Y8Te (space group P-62m, hexagonal); ML-r2SCAN; average linear thermal expansion coefficient at 300 K: 10.9 10⁻⁶/K
Ba6IrBi2 (space group P2_1/c, monoclinic); ML-r2SCAN (remark: without LO-TO splitting); highest-frequency Γ mode without LO–TO splitting: 128 cm⁻¹
SrTiO3 (space group R3); ML-HSE06; clamped-ion dielectric permittivity ε(∞): 4.39
La(OH)2Cl (space group P2_1/m, monoclinic), (100) surface, from the bulk band edges; ML-HSE06; ionization energy: 7.91 eV
Cs5FI4 (space group P4/m, tetragonal); ML-HSE06; predicted energy band gap: 4.98 eV
LuNi5 (space group Pmc2_1, orthorhombic); ML-r2SCAN; electrical resistivity at 300 K: 16.2 micro-ohm cm
ordered Na1.5Li0.5SnO3 (space group C2/m, monoclinic); ML-r2SCAN (remark: without LO-TO splitting); highest-frequency Γ mode without LO–TO splitting: 589 cm⁻¹
PtTe/GeS monolayer; ML-r2SCAN+rVV10; unrelaxed separation energy per unit area: 0.35 J/m2
Fm-3m NdSb(100) on Pnma BiCuS2(001); ML-r2SCAN+rVV10 with HSE06 band edges (remark: this method failed a lab check; 4f levels left out); n-type Schottky barrier height: -0.04 eV
Ir2Zn2H (space group Cmce); ML-r2SCAN; K_0: 210 GPa
Ti2AlV10Te12 (space group P4_2/mmc, tetragonal); ML-r2SCAN; free-carrier plasma frequency: 0.80 eV
a-Se70Ge15Si11As4; an ML model of a learned potential; mass density: 3.61 g/cm^3
In0.4375Ga0.5625As0.875P0.125/GaPSb (Sb content 43.75%) interface grown on GaAs(001); ML-HSE06 with spin–orbit coupling (remark: this method failed a lab check); conduction band offset ΔE_c (positive if lower in In0.4375Ga0.5625As0.875P0.125): 0.63 eV
ZnSc2Te4 spinel; ML-r2SCAN, quasi-harmonic to first order; average linear CTE at 300 K (r2SCAN): 10.1 10⁻⁶/K
HfTaInO6 (space group P2_1, monoclinic); ML-r2SCANh; clamped-ion dielectric permittivity ε(∞): 4.40
Bi2Al4O9(100) grown on BaZnOS(010); ML-r2SCAN+rVV10 with HSE06 band edges; valence band offset ΔE_v (positive if lower in BaZnOS): 0.26 eV
BiBMoS3O13 (space group P2/c, monoclinic), (100) surface; ML-r2SCAN; ionization energy: 6.55 eV
Y4Si2BiBO13 (space group C2/c); ML-r2SCAN (remark: without LO-TO splitting); highest-frequency Γ mode without LO–TO splitting: 1114 cm⁻¹
BaGe4S9 (space group P1, triclinic), barium vacancy migration, ion charge: 2, path: the easiest; ML-r2SCAN on a learned potential's paths; migration barrier: 1.33 eV
TlSr on amorphous HfSiO4; ML-r2SCAN (remark: a learned potential made the glass); unrelaxed interfacial separation energy per unit area: 1.89 J/m2
Co alloyed with Pd (T = 600 K); ML-r2SCAN; free energy of grain boundary segregation: -0.31 eV
YRh2P2 (space group P21/c); ML-r2SCAN; free-carrier plasma frequency: 2.31 eV
Ni2In deposited on ZnS(110); ML-r2SCAN with HSE06 band edges (remark: this method failed a lab check); n-type Schottky barrier height: 1.55 eV
ZrNi3(10-10)/LiBr(100) junction, coincidence cell 2; ML-r2SCAN+rVV10 (remark: this method failed a lab check); interfacial work of separation: 0.78 J/m2
BAs(111)B grown on PrOI(001); ML-r2SCAN+rVV10 with HSE06 band edges (remark: 4f levels left out); valence band offset ΔE_v (positive if lower in PrOI): 1.55 eV
Ag2CaSiS4 (space group I-42m); ML-TASK; predicted energy band gap: 2.67 eV
interface between AgRe and a-Al2O3; ML-r2SCAN (remark: a learned potential made the glass); unrelaxed interfacial separation energy per unit area: 0.61 J/m2
Ir(111) on MoN(10−10); ML-r2SCAN+rVV10 (remark: this method failed a lab check); interfacial work of separation: 3.26 J/m2
Cu9P4O18Cl2 (space group P-1); ML-r2SCAN+U; enthalpy of formation: -1.57 eV atom⁻¹
AgBi2SnSe4 (space group P2/m, monoclinic); ML-r2SCAN+rVV10; enthalpy of formation: -0.28 eV atom⁻¹
a-Hf2Nb2O9/GaAs gate stack; ML-r2SCAN with hybrid band edges (remark: a learned potential made the glass; this method failed a lab check); electron barrier height: 1.00 eV
CaGe(YO3)2 (space group R-3, rhombohedral); ML-HSE06; clamped-ion dielectric permittivity ε(∞): 3.62